Estimates, from a fitted model

# ML-estimated heat of formation [eV per atom]; ML-estimated thermal conductivity [W m⁻¹ K⁻¹]; ML-estimated volume per atom [Å³]
Al3Fe2O10Rb3Ti -2.66 1.98 15.8
P2/m Te49W18 -0.07 2.85 28
Li21CeNb3N13 -0.92 3.42 10.2
Eu2W2O7 -2.80 2.76 13.5
Zr6Ga5 -0.67 10.3 19.3
LaFeSe2 -1.44 1.22 23
La4Ni2.85Co0.15O9.78 -2.75 2.52 12.2
CoBr3 -0.59 1.28 26
Cd2C3 0.50 12.0 14.4
Cu2Pt -0.12 169 12.9
antimony monoiodide (SbI) -0.20 0.92 38
Y9Ru4 -0.30 3.03 25
Fm-3m K2ErF6 -3.44 1.91 16.1
R3m Li0.75Cu0.25ScTe2 -1.26 1.29 25
Se13La -0.31 0.63 28
thallium(III) selenide (Tl2Se3) -0.23 0.54 28
Fe7B10 -0.28 32.3 7.8
Li2FeSnSe4 -0.79 2.31 25
K2PCl6 -1.44 0.90 26
LuNb3O9 -3.11 1.80 12.0
P63/mmc SiTe3 -0.09 2.42 32
indium arsenate (InAsO4) -1.69 10.6 12.8
CuMo7 0.06 26.8 15.2
Ba2SbHO5 -2.36 1.62 14.9
BaSc2S4 -2.31 2.03 23
NbAg2 0.13 47.4 16.9
VAu3 -0.02 18.2 16.2
Ce2In5Sb7 -0.48 3.66 29
Na2PbO2 -1.40 2.10 17.0
I4/m In2Se5 -0.44 0.83 27
Cd12Ga2Te10Se3S6 -0.53 0.75 29
AuBr2 -0.17 1.05 29